Properties predicted by machine learning (not calculations)

ML-HSEsol run on rubidium antimonide RbSb (P2) finished: electronic permittivity = 6.72
ML-r²SCAN run on PbBiO(NbO4) (P-1) finished: electronic permittivity = 5.06
ML-HSE06 run on Sr2BN2Cl (P21/m) finished: electronic permittivity = 3.20
ML-r2SCAN and HSE06 run on Mg(IO3)2 (magnesium iodate) (P21) finished: electronic permittivity = 3.33
ML-r²SCAN run on YSc2Al2SiSbO11 (R3) finished: electronic permittivity = 4.01
ML-HSE06 run on magnesium gallium nitride Mg3Ga2N4 (P3221) finished: electronic permittivity = 5.07
ML-r²SCAN run on Cd2GeTe3 (R3m) finished: electronic permittivity by r2SCAN = 12.7
ML-r2SCANh run on Li2Nb6Sn3Mo2O25 (P-1) finished: electronic permittivity = 5.32
ML-r²SCAN run on C14H10N6 (P-1) finished: electronic permittivity by r2SCAN = 3.00
ML-HSE06, on the structure from r2SCAN run on NaLi7Nb8O24 (R-3) finished: electronic permittivity in HSE06 = 4.29
ML-r2SCAN and PBEsol+U run on silver manganese bismuth sulfide Ag4MnBi2S6 (P21/c) finished: electronic permittivity = 11.8
ML-r²SCAN run on barium beryllium arsenide BaBe2As2 (P-3m1) finished: electronic permittivity by r2SCAN = 10.1
ML-r²SCAN run on yttrium vanadium oxide YV3O9 (C2/c) finished: electronic permittivity = 3.44
ML-r2SCAN+U and HSE06 run on actinium chromium molybdenum oxide AcCrMoO6 (Immm) finished: electronic permittivity = 4.76
ML-r²SCAN run on Li4NBr (P212121) finished: electronic permittivity = 4.01
ML-r²SCAN run on Ba4TiSnTe2MoO9 (P1) finished: electronic permittivity by r2SCAN = 5.65